Machine-learning estimates, not calculations

| formula | symmetry | case | functional | result |
|---|---|---|---|---|
| α-quartz SiO2 | P3221 | Be_Si-Se_O complex | ML-HSE06 | reaction energy gain for Be_Si(-2) + Se_O(0) → Be_Si–Se_O(-2) 0.69 eV |
| rutile SnO2 | - | C_O-Nb_Sn complex | ML-predicted HSE06 | binding energy (positive if they attract) (C_O(+6) + Nb_Sn(+1) → C_O–Nb_Sn(+7)) -1.36 eV |
| HfO2 | Pca21 | first-neighbour pair formed by the Ti-on-Hf substitution and W substituting for Hf | surrogate HSE06 | binding energy with the Fermi level at the conduction band's bottom -1.3 eV |
| Hf0.5Zr0.5O2 in hafnia's polar orthorhombic form, with Hf and Zr in alternate (001) planes | - | first-neighbour pair formed by an extra Na atom between lattice sites and the Mn_i defect | ML-estimated HSE06 | stabilization energy of the pair in Mn_i(+2) + Na_i(+1) → Mn_i–Na_i(+3) -0.2 eV |
| θ-Al2O3 | - | Mg on the Al sublattice paired with Sn on the Al sublattice at nearest-neighbour distance | estimated HSE06 | pair binding energy at total charge 0 0.59 eV |
| fluorite CeO2 | - | complex of a La_Ce substitution and substitutional Si on the Ce sublattice | estimated HSE06 | neutral complex dissociation energy 0.76 eV |
| bixbyite In2O3 | - | Mn_In-P_O pair | surrogate HSE06 | complex binding energy with E_F at the conduction band's bottom 0.55 eV |
| 2H-MoS2 | P63/mmc | Ba substituting for Mo next to S in place of one Mo atom | ML-predicted HSE06 | binding energy, neutral complex from neutral partners 1.51 eV |
| wurtzite GaN | - | nearest-neighbor pair of substitutional boron on the gallium sublattice and a B_Ga substitution | ML-predicted HSE06 | binding energy of the +1 complex 0.51 eV |
| wurtzite ZnO | - | nearest-neighbour configuration of Na on the Zn sublattice and the Ge_Zn substitutional defect | surrogate HSE06 | binding energy (positive if they attract) (Fermi level at the valence band's top) 1.11 eV |
| monoclinic ZrO2 | - | Be at an interstitial site and an extra H atom between lattice sites on neighbouring sites | ML-HSE06 | E_B (neutral) 1.81 eV |
| 4H-SiC | - | In on the Si sublattice adjacent to a single Co atom replacing Si | surrogate HSE06 | binding energy (positive if they attract) (Co_Si(+1) + In_Si(0) → Co_Si–In_Si(+1)) 0.42 eV |
| alpha-quartz GeO2 | P3121 | La occupying one Ge site directly beside an empty Ge lattice site | surrogate HSE06 | pair binding energy (La_Ge(+1) + v_Ge(0) → La_Ge–v_Ge(+1)) 3.9 eV |
| cubic InP | F-43m | As_P-O_P complex | ML-estimated HSE06 | complex binding energy for total charge 0 0.11 eV |
| zircon (ZrSiO4) | - | Sr at a Zr site paired with Ti in place of one Zr atom | estimated HSE06 | binding energy evaluated at the valence band's top 0.2 eV |
| CuAu-I ordered InGaAs2 | - | Na interstitial as a nearest neighbour of the H_i defect, an ordered alloy | ML-HSE06 | binding energy of the neutral pair 0.02 eV |
| diamond cubic Si | - | Sb replacing a Si atom paired with a Li_i interstitial | ML-estimated HSE06 | pair binding energy for a Fermi level at the conduction band's bottom -0.1 eV |
| wurtzite AlN | - | Sc on Al's site next to interstitial C | ML-HSE06 | binding energy of the complex formed via Sc_Al(0) + C_i(+2) → Sc_Al–C_i(+2) 0.38 eV |
| zinc-blende GaAs | - | first-neighbour pair formed by one P atom in place of a host Ga atom and As on the Ga sublattice | ML-estimated HSE06 | binding energy (positive if they attract) (As_Ga(+1) + P_Ga(+1) → As_Ga–P_Ga(+2)) 0.37 eV |
| anatase (TiO2) | - | single Si atom replacing O paired with interstitial Fe at nearest-neighbour distance | ML-predicted HSE06 | binding energy (attraction positive) for Si_O(+6) + Fe_i(+1) → Si_O–Fe_i(+7) -0.43 eV |
| germanium | - | interstitial F with one Ni atom in an interstitial position as its nearest neighbour | surrogate HSE06 | binding energy (positive if they attract) (between neutral defects) 0.27 eV |
| monoclinic Ga2O3 | - | one Zr atom in place of a host Ga atom and the Co_i defect side by side | ML-predicted HSE06 | fixed-charge binding energy (q = +3) -0.91 eV |
| zinc-blende SiGe | - | substitutional carbon on the silicon site complexed with substitutional vanadium on the silicon site, an ordered alloy | estimated HSE | binding energy (positive if they attract) (C_Si(0) + vanadium_Si(+1) → C_Si–vanadium_Si(+1)) 0.03 eV |
| diamond | - | nearest-neighbour pair of one Al atom in place of a host C atom and the Cr interstitial | ML-estimated HSE06 | Fermi-level-dependent binding energy at the valence band's top 2.34 eV |